Predictions of a model fitted to DFT for materials that may not exist (not simulated directly).

ML-r²SCAN+rVV10 predicts that the Ag2BaS2(0001)/Ca3PN(110) interface (remark: this method failed a lab check) has a work of separation of 1.44 J/m².
ML-r²SCAN+rVV10 gives Fm-3m Au(100) on P4/nmm PrOBr(001) (remark: this method failed a lab check) a work of separation of 0.41 J/m².